Estimates for ideal, clean interfaces

According to estimated r2SCAN+rVV10, a film of P63/mmc Ti(0001) on Pm-3m ScAl3(100) has a work of separation W_sep of 3.9 J m-2.